Properties predicted by machine learning for real and hypothetical materials (not calculations):

Q: What does ML-G0W0 with spin-orbit coupling give for Li2TaAsO6 [I4mm]?
A: The predicted energy band gap is 4.48 eV.

Task: estimate the ML-HSE06 hybrid DFT result for Y8CoAl3 [P63mc].
Answer: predicted energy band gap 0.00 eV

Q: What does ML-HSE06 hybrid DFT give for BeFeCo4SiRu [P4mm]?
A: The predicted energy band gap is 0.00 eV.

Q: What does ML-HSE06 hybrid DFT give for Sr10Ga3Sn3 [R3c]?
A: The predicted energy band gap is 0.00 eV.